Surrogate-model predictions

cubic Ba3SnO (110) on cubic TbNiSb (110) by ML-r2SCAN+rVV10 (remark: this method failed a lab check: work of separation) => interface separation energy 1.1 J m-2